Estimates from a network trained on simulations for known or invented materials (not first-principles results).

With ML-r2SCAN+rVV10 with HSE06 band edges, we obtain for 1L MoS₂/TaN(100) (remark: this method failed a lab check) an electron barrier of 0.38 eV.